{"compound": "amorphous Sn₀.₇₉Ga₀.₀₉In₀.₀₆Zn₀.₀₆O₁.₈₆₅", "method": "ML-DFT-r2SCAN", "remark": "a learned potential made the glass", "dielectric constant κ (static)": 14.5}
{"compound": "amorphous W62Sr38 oxide", "method": "ML-DFT-r2SCAN", "remark": "a learned potential made the glass", "dielectric constant κ (static)": 10.2}
{"compound": "amorphous Hf₀.₃₉La₀.₃₉Bi₀.₂₂O₁.₆₉₅", "method": "ML-DFT-r2SCAN", "remark": "a learned potential made the glass", "dielectric constant κ (static)": 23.2}
{"compound": "amorphous P₀.₆₆Al₀.₂₅Zr₀.₀₉O₂.₂₀₅", "method": "ML-DFT-r2SCAN", "remark": "a learned potential made the glass", "dielectric constant κ (static)": 5.34}
{"compound": "amorphous In₀.₆₅Sn₀.₂₅Ga₀.₁O₁.₆₂₅", "method": "ML-DFT-r2SCAN", "remark": "a learned potential made the glass", "dielectric constant κ (static)": 15.5}
{"compound": "amorphous Si₀.₇₇Li₀.₁₅Sc₀.₀₈O₁.₇₃₅", "method": "ML-DFT-r2SCAN", "remark": "a learned potential made the glass", "dielectric constant κ (static)": 5.12}
{"compound": "amorphous Ti₀.₃₁Ge₀.₃Bi₀.₂₅Zr₀.₁₄O₁.₈₇₅", "method": "ML-DFT-r2SCAN", "remark": "a learned potential made the glass", "dielectric constant κ (static)": 19.1}
{"compound": "amorphous As₂₈Ga₁₃Sb₇Se₅₂", "method": "ML-DFT-r2SCAN", "remark": "a learned potential made the glass", "dielectric constant κ (static)": 15.2}
{"compound": "amorphous Hf₀.₆₄Si₀.₂₆Ba₀.₁O₁.₉", "method": "ML-DFT-r2SCAN", "remark": "a learned potential made the glass", "dielectric constant κ (static)": 13.2}
{"compound": "amorphous B₀.₆₄H₀.₂₅N₀.₁₁ (density 1.426 g/cm³)", "method": "ML-DFT-r2SCAN", "remark": "a learned potential made the glass", "dielectric constant κ (static)": 5.88}
{"compound": "amorphous Al79Y17Ta4 oxide", "method": "ML-DFT-r2SCAN", "remark": "a learned potential made the glass", "dielectric constant κ (static)": 10.7}
{"compound": "amorphous Zn₀.₅₅Ge₀.₂₅Zr₀.₂O₁.₄₅", "method": "ML-DFT-r2SCAN", "remark": "a learned potential made the glass", "dielectric constant κ (static)": 13.9}
{"compound": "amorphous Al₀.₅₉Si₀.₄₁OxNy (N/(N+O) = 0.14)", "method": "ML-DFT-r2SCAN", "remark": "a learned potential made the glass", "dielectric constant κ (static)": 7.14}
{"compound": "amorphous Si62Sr17Al13Mg8 oxide", "method": "ML-DFT-r2SCAN", "remark": "a learned potential made the glass", "dielectric constant κ (static)": 6.45}
{"compound": "amorphous Si₀.₄₆W₀.₂₇B₀.₁₉Al₀.₀₈O₂.₁₃₅", "method": "ML-DFT-r2SCAN", "remark": "a learned potential made the glass", "dielectric constant κ (static)": 5.21}
{"compound": "amorphous Sn₀.₃₉Ga₀.₃₅P₀.₂₁Si₀.₀₅O₁.₉₃", "method": "ML-DFT-r2SCAN", "remark": "a learned potential made the glass", "dielectric constant κ (static)": 10.1}
{"compound": "amorphous Si₀.₅₈Al₀.₄₂OxNy (N/(N+O) = 0.47)", "method": "ML-DFT-r2SCAN", "remark": "a learned potential made the glass", "dielectric constant κ (static)": 7.9}
{"compound": "amorphous Ti52Hf48 oxide", "method": "ML-DFT-r2SCAN", "remark": "a learned potential made the glass", "dielectric constant κ (static)": 24.0}
{"compound": "amorphous Hf₀.₆₁B₀.₃₉O₁.₈₀₅", "method": "ML-DFT-r2SCAN", "remark": "a learned potential made the glass", "dielectric constant κ (static)": 12.9}
{"compound": "amorphous Y₀.₇Al₀.₂₈P₀.₀₂O₁.₅₂", "method": "ML-DFT-r2SCAN", "remark": "a learned potential made the glass", "dielectric constant κ (static)": 15.6}
{"compound": "amorphous La₀.₉₅Ti₀.₀₅O₁.₅₂₅", "method": "ML-DFT-r2SCAN", "remark": "a learned potential made the glass", "dielectric constant κ (static)": 26.5}
{"compound": "amorphous Hf₀.₅₂Te₀.₄₈O₂", "method": "ML-DFT-r2SCAN", "remark": "a learned potential made the glass", "dielectric constant κ (static)": 17.1}
{"compound": "amorphous Si₀.₈₇La₀.₁₃OxNy (N/(N+O) = 0.4)", "method": "ML-DFT-r2SCAN", "remark": "a learned potential made the glass", "dielectric constant κ (static)": 8.5}
{"compound": "amorphous Ge86Zn10Si4 oxide", "method": "ML-DFT-r2SCAN", "remark": "a learned potential made the glass", "dielectric constant κ (static)": 6.28}
{"compound": "amorphous Ta₀.₃₅Mg₀.₃₃Zr₀.₁₇La₀.₁₅O₁.₇₇", "method": "ML-DFT-r2SCAN", "remark": "a learned potential made the glass", "dielectric constant κ (static)": 18.9}
{"compound": "amorphous Al77Nb13Y10 oxide", "method": "ML-DFT-r2SCAN", "remark": "a learned potential made the glass", "dielectric constant κ (static)": 11.6}
{"compound": "amorphous Ag₈Sb₄₁Se₃₀Te₂₁", "method": "ML-DFT-r2SCAN", "remark": "a learned potential made the glass", "dielectric constant κ (static)": 36.3}
{"compound": "amorphous Sc₀.₅₃La₀.₃₃Ta₀.₁₄O₁.₆₄", "method": "ML-DFT-r2SCAN", "remark": "a learned potential made the glass", "dielectric constant κ (static)": 22.8}
{"compound": "amorphous Y66Hf23Co11 oxide", "method": "ML-DFT-r2SCAN", "remark": "a learned potential made the glass", "dielectric constant κ (static)": 19.1}
{"compound": "amorphous Al₅₄As₇Ge₁₆Se₂₃", "method": "ML-DFT-r2SCAN", "remark": "a learned potential made the glass", "dielectric constant κ (static)": 13.3}
{"compound": "amorphous Sn₀.₅₉La₀.₂₇Si₀.₁₄O₁.₈₆₅", "method": "ML-DFT-r2SCAN", "remark": "a learned potential made the glass", "dielectric constant κ (static)": 15.5}
{"compound": "amorphous Si₀.₅₆B₀.₃₆Na₀.₀₈O₁.₇", "method": "ML-DFT-r2SCAN", "remark": "a learned potential made the glass", "dielectric constant κ (static)": 4.13}